Output of a DFT surrogate for materials that may not exist

ML-r²SCAN+rVV10 with HSE06 band edges gives W (100) (Im-3m) on top of AlF3 (0001) (R-3c) (remark: this method failed a lab check) a barrier height ΦBn of 3.16 eV.
ML-r²SCAN+rVV10 with HSE06 band edges gives YZn (110) (Pm-3m) on top of CuGaSe2 (101) (I-42d) (remark: this method failed a lab check) a barrier height ΦBn of 0.29 eV.
ML-r²SCAN+rVV10 with HSE06 band edges predicts that Fm-3m Au(100) on I4/mmm Ba2HfS4(001), fit 2 (remark: this method failed a lab check) has a barrier height ΦBn of -0.09 eV.
ML-r²SCAN+rVV10 with HSE06 band edges predicts that Ta3Al2C (100) (P4_132) on top of BeTe (110) (F-43m) (remark: this method failed a lab check) has a barrier height ΦBn of 1.39 eV.
ML-r²SCAN+rVV10 with HSE06 band edges gives P4/nmm ZrS(001) on I-42d BeGeAs2(100) (remark: this method failed a lab check) a barrier height ΦBn of 0.95 eV.
ML-r²SCAN+rVV10 with HSE06 band edges predicts that W (110) (Im-3m) on top of Ba3GeO (010) (Pnma) (remark: this method failed a lab check) has a barrier height ΦBn of 0.68 eV.
ML-r²SCAN+rVV10 with HSE06 band edges gives HoRh (110) (Pm-3m) on top of ZrO2 (100) (Pca2_1) (remark: this method failed a lab check; 4f levels left out) a barrier height ΦBn of 1.06 eV.
ML-r²SCAN+rVV10 with HSE06 band edges predicts that Pbcn W2C(101) on Immm LiC(112) (remark: this method failed a lab check) has a barrier height ΦBn of 0.87 eV.
ML-r²SCAN+rVV10 with HSE06 band edges gives Pnma NiGe(011) on F-43m AlP(110) (remark: this method failed a lab check) a barrier height ΦBn of 0.83 eV.
ML-r²SCAN+rVV10 with HSE06 band edges predicts that TiSi (110) (Pnma) on top of Li3Sb (100) (Fm-3m) (remark: this method failed a lab check) has a barrier height ΦBn of 0.77 eV.
ML-r²SCAN+rVV10 with HSE06 band edges gives NiTe2 (0001) (P-3m1) on top of ZnPtF6 (01-12) (R-3) (remark: this method failed a lab check) a barrier height ΦBn of 0.54 eV.
ML-r²SCAN+rVV10 with HSE06 band edges gives Pm (0001) (P6_3/mmc) on top of Bi2Al4O9 (001) (Pbam) (remark: this method failed a lab check; 4f levels left out) a barrier height ΦBn of 0.68 eV.